Estimates from a network trained on simulations for real and hypothetical materials (not first-principles results):

interface of MgS0.125Se0.625Te0.25 with In0.875Ga0.125As0.25P0.75 on InP(001) | ML-HSE06 + SOC (remark: this method failed a lab check) | VBM of MgS0.125Se0.625Te0.25 relative to In0.875Ga0.125As0.25P0.75 -0.79 eV
C4H14CaN2O7 in P-1 | ML-r2SCAN+rVV10 | effective mass of electrons 5.2 m₀
Al2SeS2 in #109 | ML-r2SCAN+rVV10 | average linear thermal expansivity at room temperature 8.5 ×10⁻⁶ K⁻¹
GdNi3Fe4O12 in #46 | ML-r2SCAN+U (remark: without LO-TO splitting) | highest optical phonon frequency at Γ 666 cm-1
YSb/c-BN(001) interface | ML-r²SCAN | interfacial energy per unit area (γ_int) 3.45 J m⁻²
Ru2Zn6Ge in #12 | ML-r²SCAN | modulus of rigidity 58 GPa
NbPtSi/InAs(100) interface | ML-r2SCAN with HSE06 band edges (remark: this method failed a lab check) | n-SBH -0.32 eV
Rb2Br13 in #2 | ML-r2SCAN+rVV10 | estimated energy gap 0.75 eV
Li7Sc2TaO9 in #166 | ML-r²SCAN | hole effective mass 1.97 m₀
amorphous Sb41Ge9Te50 | ML-r2SCAN+rVV10 (remark: a learned potential made the glass) | density 5.83 g/cm^3
In0.25Ga0.75As0.0625P0.9375/Al0.1875Ga0.8125P on InP(001) | ML-HSE06 + SOC (remark: this method failed a lab check) | VBM of In0.25Ga0.75As0.0625P0.9375 relative to Al0.1875Ga0.8125P 0.02 eV
amorphous Te47Zr29Al24 oxide | ML-r2SCAN+rVV10 (remark: a learned potential made the glass) | ΔE_form -2.29 eV/atom
(Ge0.69Si0.31)O2 glass | ML-r²SCAN (remark: a learned potential made the glass) | static dielectric constant ε_0 4.96
RuAl(110) on SrO(001) (rock salt structure) | ML-r2SCAN+rVV10 with HSE06 band edges | n-SBH 2.09 eV
bixbyite-type Zr2ON2 in #73 | ML-r2SCAN+rVV10 | effective mass of electrons 0.58 m₀
bilayer PdIS | ML-r2SCAN+rVV10 (remark: this method failed a lab check) | work of separation W_sep 0.350 J m⁻²